| crystal | symmetry | case | method | remark | result |
|---|---|---|---|---|---|
| titanium | P6<sub>3</sub>/mmc | Ga in dilute solid solution | ML-DFT-r2SCAN | - | heat of solution from its element -1.1 eV |
| a-TiO<sub>2</sub>-Nb<sub>2</sub>O<sub>5</sub>-La<sub>2</sub>O<sub>3</sub>-MgO (molar ratio 74.3:13.8:6:6) | - | - | ML-r2SCAN+rVV10 | a learned potential made the glass | Young's modulus 106 GPa |
| ZnPt<sub>2</sub>V | P4/mmm | - | ML-DFT-r2SCAN | - | shear modulus 100 GPa |
| Ti4C2O | C2/m | - | ML-DFT-r2SCAN | - | predicted band gap 0.0 eV |
| PaCrO<sub>4</sub> | C2/m | for T = 300 K | ML-r2SCAN+U | - | isotopically pure lattice thermal conductivity 14 W/(m K) |
| RhCo<sub>2</sub>Rb<sub>2</sub>S<sub>4</sub> | P2<sub>1</sub>/c | for T = 300 K | ML-DFT-r2SCAN | - | isotopically pure lattice thermal conductivity 1.3 W/(m K) |
| Cu<sub>3</sub>Au(111)–Ga<sub>2</sub>O<sub>3</sub>(11−20) (corundum type) interface | - | - | ML-r2SCAN+rVV10 with HSE06 band edges | - | electron barrier 0.8 eV |
| Fe<sub>65</sub>Hf<sub>18</sub>P<sub>17</sub> metallic glass | - | - | ML-DFT-r2SCAN | a learned potential made the glass | density 9.1 g/cm³ |
| AlIrRuTi | F-43m | - | ML-DFT-r2SCAN | - | mean electron mass 0.4 m_e |
| SrRbAs | Pnma | - | ML-DFT-HSE06 | - | predicted band gap 1.8 eV |
| ScGeF7 | P21/m | - | ML-DFT-r2SCAN | - | energy of formation -3.3 eV/atom |
| Mg2NiGa | F-43m | - | ML-DFT-r2SCAN | - | phonon-limited resistivity at 300 K 11 μΩ cm |